Rough figures, taken from calculations and perturbed at random.

Density functional theory with approximate HSE06 hybrid DFT puts the migration energy (E<sub>m</sub>) for three-dimensional transport for migration of the Mo interstitial in anatase titania (No. 141, charge state +4) (remark: If the spin changes on the way, to 2 unpaired electrons, the barrier in r2SCAN could be as low as 1.45 eV; If the spin changes on the way, to 2 unpaired electrons, the barrier in HSE06 could be as low as 1.45 eV) at about 1.35 eV.
The short answer is that the approximate HSE06 hybrid DFT migration energy (E<sub>m</sub>) for three-dimensional transport for vacancy-assisted diffusion of substitutional Si on B sites in zinc-blende boron arsenide (No. 216, charge state -2) is about 4.04 eV.
With the approximate r2SCAN meta-GGA functional, the migration energy (E<sub>m</sub>) for three-dimensional transport for Sb migration by the interstitial mechanism in Y3Al5O12 (Ia-3d, garnet, charge -1) (remark: In r2SCAN a form with the displaced host atom further from the guest, or the host further rearranged, lies up to 0.4 eV below the lowest compact form; The lowest form's or the saddle's largest moves, in the smaller cell and then in HSE06, add up to over 0.8 Å, so HSE06's value is less sure) works out to about 1.06 eV.
The approximate HSE06 hybrid DFT value of the migration energy (E<sub>m</sub>) for three-dimensional transport for Cl migration by the vacancy mechanism in CaF2 (Fm-3m, fluorite-type, on F's site, paired with a vacancy of F, charge +1) is about 0.2 eV.
What does approximate HSE06 hybrid DFT give for the migration energy (E<sub>m</sub>) for three-dimensional transport of migration of the As interstitial in ZnTe (zinc telluride) (charge state -1)? about 0.20 eV.
For migration of the Na interstitial in 4H-silicon carbide (No. 186, charge state +1), we find the approximate r2SCAN meta-GGA E<sub>m</sub> in the (0 0 1) plane to be about 3.4 eV.
Note that the approximate r2SCAN meta-GGA E<sub>m</sub> in the (0 0 1) plane for vacancy-assisted diffusion of substitutional Te on Si sites in 4H-silicon carbide (No. 186, charge state -2) is about 4.35 eV.
Note that the approximate r2SCAN meta-GGA migration energy (E<sub>m</sub>) for three-dimensional transport for migration of the vanadium interstitial in rhombohedral lithium tantalate (No. 161, charge state +5) (remark: The lowest form's or the saddle's largest moves, in the smaller cell and then in HSE06, add up to over 0.8 Å, so HSE06's value is less sure) is 3.6 eV.
The approximate r2SCAN meta-GGA data give the migration energy (E<sub>m</sub>) for three-dimensional transport for N migration by the interstitial mechanism in CaF2 (Fm-3m, fluorite-type, charge -1, unpaired electrons: 2) as 0.6 eV.
With approximate r2SCAN meta-GGA, the migration energy (E<sub>m</sub>) for three-dimensional transport for migration of the C interstitial in Ge (germanium) (charge state 0, unpaired electrons: 2) is about 0.53 eV.
Applied to migration of the Ni interstitial in garnet Y<sub>3</sub>Al<sub>5</sub>O<sub>12</sub> (No. 230, charge state 0), approximate r2SCAN meta-GGA gives the migration energy (E<sub>m</sub>) for three-dimensional transport as about 0.83 eV.
Method: approximate r2SCAN meta-GGA; property: migration energy (E<sub>m</sub>) for three-dimensional transport; structure: F migration by the interstitial mechanism in SiGe (F-43m, ordered zinc-blende, charge -1); value: about 1.26 eV.
